Task: estimate the ML-r2SCAN+U result for SrZnNi(AsO4)2 (space group P-1).
Answer: predicted gap slope with log volume -1.15 eV

Q: What does ML-r2SCAN+U shifted to the HSE06 gap give for Li4 Ni3 O24 Si8 Ti1 (space group P-1)?
A: The refractive index at long wavelengths is 1.83.

Q: What does ML-r²SCAN give for CdMgO2 (space group P3m1)?
A: The electron polaron binding is 57 meV.

Task: estimate the ML-r²SCAN result for Fe22 Hf2 Ni3 Zn11 Zr1 (space group P1).
Answer: cohesive energy with spin-orbit coupling 3.89 eV/atom

Task: estimate the ML-r²SCAN result for Cr3 Pd6 Rh18 V1 Zn4 (space group P-3m1).
Answer: largest spin moment within a sphere 2.59 μB

Task: estimate the ML-r2SCAN shifted to the HSE06 gap result for double perovskite Ca3TeO6.
Answer: refractive index at 589 nm 1.83

Task: estimate the ML-r²SCAN result for HfZr6Al (space group Cmcm).
Answer: Young's modulus 99 GPa

Q: What does ML-r²SCAN give for Ba1 Cu1 O3 Y1 (space group P2_1/c)?
A: The Debye temperature of the mean phonon frequency is 498 K.

Q: What does ML-r²SCAN give for Fr2 Ni1 P2 (space group Cmcm) (at a temperature of 300 K)?
A: The isochoric heat capacity is 1.29 MJ/(m³ K).

Q: What does ML-r²SCAN give for Rh2 Sc3 Zn1 (space group P4/mmm)?
A: The hydrostatic bulk modulus is 120 GPa.

Task: estimate the ML-r2SCAN+rVV10 result for half-Heusler NbFeSb(110) grown on orthorhombic SrH2(100).
Answer: interface dipole 1.07 eV

Q: What does ML-HSE06 + SOC give for In0.375Al0.625As/Cd0.5Mg0.5S0.4375Se0.5625 on Zn0.125Cd0.875Se(001)?
A: The predicted second layer's gap is 2.47 eV.

Q: What does ML-r²SCAN give for Al7 Pd3 Pr1 (space group R-3c)?
A: The density is 5.71 g/cm³.

Task: estimate the ML-r2SCAN+U+rVV10 and HSE06 result for BeCl2 (space group C2/m).
Answer: birefringence 0.092

Q: What does ML-r²SCAN give for Ca2 Cu1 Hf1 Os2 Si2 (space group Cmce)?
A: The absorption of a small sphere in water (400 to 700 nm) is 15.9 μm²/μm³.

Q: What does ML-r²SCAN give for Al1 Ca4 Sn3 (space group Pmm2)?
A: The elastic constant (C33) is 83 GPa.